Calculated results with some random noise added

* ferroelectric orthorhombic HfO2, Mg on Hf's site next to Mg on Hf's site: approximate HSE06 (remark: Mg_Hf–Mg_Hf(-4) may not be converged) binding energy with the Fermi level at mid-gap -0.61 eV